Estimates for ideal, clean interfaces

With ML-estimated r2SCAN+rVV10, we obtain for a film of rutile RuO2 (101) on cubic TaN (100) an ideal work of separation of 3.48 J/m2.